Compound & Functional & Remark & ΦBp [eV] \\
\hline
I4/mcm Cr5B3(001) on C2/c BiVO4(110) & ML-r2SCAN+rVV10 with HSE06 band edges & this method failed a lab check & 2.78 \\
tetragonal VNi3(001) on a rhombohedral B(10-11) substrate, coincidence cell 2 & ML-r2SCAN+rVV10 with HSE06 band edges & this method failed a lab check & 0.67 \\
monoclinic Pt5Se4(001) on a palmierite-type Ba3P2O8(0001) substrate & ML-r2SCAN+rVV10 with HSE06 band edges & this method failed a lab check & 1.33 \\
orthorhombic Mo2C(010) on an orthorhombic Ag5SbS4(010) substrate & ML-r2SCAN+rVV10 with HSE06 band edges & this method failed a lab check & 0.76 \\
fcc Pd(110) on a rhombohedral NiTiO3(0001) substrate & ML-r2SCAN+rVV10 with HSE06 band edges & this method failed a lab check & 2.48 \\
P4/nmm HfSiS(001) on R3m MoS2(0001) & ML-r2SCAN+rVV10 with HSE06 band edges & this method failed a lab check & 0.77 \\
P63/mmc Ru(0001) on F-43m GaSb(100) & ML-r2SCAN+rVV10 with HSE06 band edges & this method failed a lab check & -0.02 \\
tetragonal Ta5Si3(110) on a tetragonal TeO2(110) substrate & ML-r2SCAN+rVV10 with HSE06 band edges & this method failed a lab check & 2.27 \\
cubic HfN(100) on a monoclinic ScTaO4(010) substrate & ML-r2SCAN+rVV10 with HSE06 band edges & this method failed a lab check & 5.08 \\
Im-3m Mo(111) on P63mc ZnS(10-10) [4H polytype] & ML-r2SCAN+rVV10 with HSE06 band edges & this method failed a lab check & 2.17 \\
α-Ta(100) on a tetragonal Ca4Sb2O(001) substrate & ML-r2SCAN+rVV10 with HSE06 band edges & this method failed a lab check & 1.32 \\
P63/mmc Pt2Si3(0001) on F-43m InSb(100) & ML-r2SCAN+rVV10 with HSE06 band edges & this method failed a lab check & 0.15 \\
Im-3m Cr(110) on P-3m1 La2O3(01-11) & ML-r2SCAN+rVV10 with HSE06 band edges & this method failed a lab check & 3.97 \\
tetragonal Nb5Se4(100) on a cubic BaO(100) substrate & ML-r2SCAN+rVV10 with HSE06 band edges & this method failed a lab check & 1.96 \\
tetragonal ZrAl3(001) on a rhombohedral Ga2O3(0001) substrate & ML-r2SCAN+rVV10 with HSE06 band edges & this method failed a lab check & 4.12 \\
MAX-phase Ti2AlN(0001) on a cubic PbSe(100) substrate & ML-r2SCAN+rVV10 with HSE06 band edges & this method failed a lab check & 0.33 \\
Pm-3n Nb3Pt(110) on P4/nmm BaHfN2(001) & ML-r2SCAN+rVV10 with HSE06 band edges & this method failed a lab check & 2.01 \\
R-3m MoB2(10-14) on C2/m BiS2(110) & ML-r2SCAN+rVV10 with HSE06 band edges & this method failed a lab check & 0.84 \\
cubic CoGa(110) on a trigonal HfS2(0001) substrate & ML-r2SCAN+rVV10 with HSE06 band edges & this method failed a lab check & 1.63 \\
hexagonal AuSn(10-10) on a SiO2(100) (P4_32_12) substrate & ML-r2SCAN+rVV10 with HSE06 band edges & this method failed a lab check & 3.85 \\
hexagonal AuSn(10-11) on a tetragonal MgH2(101) substrate & ML-r2SCAN+rVV10 with HSE06 band edges & this method failed a lab check & 2.95 \\
cubic ScPt3(110) on a cubic CaSe(100) substrate & ML-r2SCAN+rVV10 with HSE06 band edges & this method failed a lab check & 1.60 \\
cubic YZn(100) on an orthorhombic LaYO3(001) substrate & ML-r2SCAN+rVV10 with HSE06 band edges & this method failed a lab check & 4.23 \\
hexagonal NbN(10-10) on a tetragonal SnO2(100) substrate & ML-r2SCAN+rVV10 with HSE06 band edges & this method failed a lab check & 2.87 \\
Pm-3m ScPt3(111) on P63/mmc BaAgSb(10-10), fit 2 & ML-r2SCAN+rVV10 with HSE06 band edges & this method failed a lab check & -0.23 \\
trigonal SiTe2(0001) on a 1:2 ordered perovskite Ba3MgNb2O9(0001) substrate & ML-r2SCAN+rVV10 with HSE06 band edges & this method failed a lab check & 0.72 \\
orthorhombic Pd3S(001) on a zircon-type ZrSiO4(110) substrate & ML-r2SCAN+rVV10 with HSE06 band edges & this method failed a lab check & 4.45 \\
tetragonal TiAl3(001) on a tetragonal AlInP2(001) [zincblende (100)] substrate & ML-r2SCAN+rVV10 with HSE06 band edges & this method failed a lab check & 1.11 \\
cubic YbHg(111) on an α-CdP2(100) substrate & ML-r2SCAN+rVV10 with HSE06 band edges & this method failed a lab check & 1.34 \\
orthorhombic PtSi(100) on a rhombohedral KNdS2(10-14) substrate & ML-r2SCAN+rVV10 with HSE06 band edges & this method failed a lab check; 4f levels left out & 2.23 \\
body-centered tetragonal In(110) on a rhombohedral InF3(10-14) substrate, coincidence cell 2 & ML-r2SCAN+rVV10 with HSE06 band edges & this method failed a lab check & 5.66 \\
P4/mmm FeNi(001) on R-3c NdAlO3(01-12), fit 2 & ML-r2SCAN+rVV10 with HSE06 band edges & this method failed a lab check; 4f levels left out & 3.17 \\